Estimated by a model fitted to DFT

Compound, Space group, System, Theory, Result
4H-SiC, -, complex formed by a carbon vacancy and an interstitial vanadium atom, ML-predicted HSE06 hybrid DFT, binding energy (positive if they attract) (v_C(-1) + vanadium_i(0) → v_C–vanadium_i(-1)) 4.09 eV
β-Ga2O3, -, complex formed by a substitutional nickel impurity at the gallium site and a substitutional sulfur impurity at the oxygen site, ML-HSE06 hybrid DFT, binding energy (positive if they attract) (Ni_Ga(-1) + S_O(0) → Ni_Ga–S_O(-1)) 0.27 eV
monoclinic ZrO2, -, complex formed by a substitutional silicon impurity at the zirconium site and an interstitial hydrogen atom, surrogate HSE06 hybrid DFT, binding energy (positive if they attract) (Si_Zr(0) + H_i(-1) → Si_Zr–H_i(-1)) 1.48 eV
theta-Al2O3, -, complex formed by a substitutional gallium impurity at the aluminum site and a substitutional rhenium impurity at the aluminum site, surrogate HSE06 hybrid DFT, binding energy (positive if they attract) (Fermi level at the conduction band's bottom) 0.05 eV
HfZrO4, Pc, "F on O's site next to interstitial N, an ordered alloy", surrogate HSE06 hybrid DFT, binding energy (positive if they attract) (between neutral defects) 3.16 eV
cubic diamond (C), -, complex formed by a substitutional selenium atom and a substitutional tin atom, ML-estimated HSE06 hybrid DFT, binding energy (positive if they attract) (Se_C(+1) + Sn_C(0) → Se_C–Sn_C(+1)) -1.37 eV
zinc-blende GaP, F-43m, Hf on Ga's site next to Si on Ga's site, ML-predicted HSE06 hybrid DFT, binding energy (positive if they attract) (Hf_Ga(+1) + Si_Ga(+1) + e⁻ → Hf_Ga–Si_Ga(+1)) -0.22 eV
alpha-quartz SiO2, P3221, interstitial Cu next to interstitial Cu, surrogate HSE06 hybrid DFT, binding energy (positive if they attract) (Cu_i(+1) + Cu_i(+1) → Cu_i–Cu_i(+2)) -0.91 eV
alpha-GaN, -, complex formed by a substitutional hafnium impurity at the gallium site and an interstitial nickel atom, ML-HSE06 hybrid DFT, binding energy (positive if they attract) (between neutral defects) 0.15 eV
ZnTe, F-43m, As on Te's site next to W on Zn's site, estimated HSE06 hybrid DFT, binding energy (positive if they attract) (As_Te(-1) + W_Zn(0) → As_Te–W_Zn(-1)) 0.3 eV
zinc-blende ZnS, "F-43m, No. 216", complex formed by a substitutional lithium impurity at the zinc site and an interstitial hydrogen atom, estimated HSE06 hybrid DFT, binding energy (positive if they attract) (Fermi level at mid-gap) 1.02 eV
diamond cubic Si, Fd-3m, "Sn on Si's site next to interstitial vanadium (V, which isn't a vacancy)", surrogate HSE06 hybrid DFT, binding energy (positive if they attract) (Fermi level at mid-gap) 0.17 eV
zinc-blende AlAs, "F-43m, No. 216", complex formed by aluminum on the arsenic site and a substitutional phosphorus impurity at the arsenic site, surrogate HSE06 hybrid DFT, binding energy (positive if they attract) (between neutral defects) 0.31 eV
hexagonal BN, -, complex formed by boron on the nitrogen site and a substitutional chlorine impurity at the nitrogen site, ML-HSE06 hybrid DFT, binding energy (positive if they attract) (B_N(-1) + Cl_N(+2) → B_N–Cl_N(+1)) 2.49 eV
wurtzite BeO, P63mc, P on Be's site next to S on O's site, ML-HSE06 hybrid DFT, binding energy (positive if they attract) (P_Be(+3) + S_O(0) → P_Be–S_O(+3)) 0.77 eV
hexagonal La2O3, -, complex formed by a substitutional zinc impurity at the lanthanum site and an interstitial cobalt atom, estimated HSE06 hybrid DFT, binding energy (positive if they attract) (Zn_La(-1) + Co_i(+3) → Zn_La–Co_i(+2)) 1.43 eV
m-HfO2, -, complex formed by a substitutional lithium impurity at the hafnium site and a substitutional lithium impurity at the hafnium site, surrogate HSE06 hybrid DFT, binding energy (positive if they attract) (Li_Hf(-3) + Li_Hf(-3) → Li_Hf–Li_Hf(-6)) -1.58 eV
bixbyite In2O3, "Ia-3, No. 206", complex formed by a substitutional niobium impurity at the indium site and a substitutional niobium impurity at the indium site, surrogate HSE06 hybrid DFT, binding energy (positive if they attract) (between neutral defects) -1.1 eV
diamond-cubic Ge, -, complex formed by an interstitial lithium atom and an interstitial sodium atom, ML-predicted HSE06 hybrid DFT, binding energy (positive if they attract) (Li_i(+1) + Na_i(+1) + 2 e⁻ → Li_i–Na_i(0)) 0.05 eV
tetragonal GeO2, -, complex formed by a substitutional cadmium impurity at the germanium site and a substitutional gallium impurity at the germanium site, surrogate HSE06 hybrid DFT, binding energy (positive if they attract) (Cd_Ge(0) + Ga_Ge(0) → Cd_Ge–Ga_Ge(0)) 0.68 eV
rutile SnO2, -, complex formed by a substitutional silicon impurity at the tin site and an interstitial chromium atom, estimated HSE06 hybrid DFT, binding energy (positive if they attract) (between neutral defects) 0.78 eV
wurtzite ZnO, "P63mc, No. 186", complex formed by a substitutional tantalum impurity at the zinc site and an interstitial manganese atom, surrogate HSE06 hybrid DFT, binding energy (positive if they attract) (Ta_Zn(+1) + Mn_i(0) → Ta_Zn–Mn_i(+1)) 0.53 eV
zinc-blende ZnSe, F-43m, Ca on Zn's site next to Hf on Zn's site, estimated HSE06 hybrid DFT, binding energy (positive if they attract) (Ca_Zn(0) + Hf_Zn(+2) → Ca_Zn–Hf_Zn(+2)) 0.12 eV
tetragonal SnO, -, complex formed by a substitutional chlorine impurity at the oxygen site and a substitutional zirconium impurity at the tin site, ML-HSE06 hybrid DFT, binding energy (positive if they attract) (Fermi level at the conduction band's bottom) 0.01 eV
ZrSiO4, I41/amd, Ga on Zr's site next to Nb on Zr's site, estimated HSE06 hybrid DFT, binding energy (positive if they attract) (Ga_Zr(0) + Nb_Zr(+1) → Ga_Zr–Nb_Zr(+1)) 0.12 eV
ZnGaInO4, "P2/m, No. 10", "complex formed by a substitutional iodine impurity at the oxygen site and a substitutional tantalum impurity at the zinc site, an ordered alloy", surrogate HSE06 hybrid DFT, binding energy (positive if they attract) (Fermi level at the valence band's top) -1.58 eV
tetragonal SrTiO3, I4/mcm, Si on O's site next to interstitial F, estimated HSE06 hybrid DFT, binding energy (positive if they attract) (Si_O(+6) + F_i(-1) → Si_O–F_i(+5)) 1.13 eV
zinc-blende GaAs, "F-43m, No. 216", complex formed by a substitutional phosphorus impurity at the arsenic site and a substitutional tungsten impurity at the gallium site, ML-predicted HSE06 hybrid DFT, binding energy (positive if they attract) (between neutral defects) 0.24 eV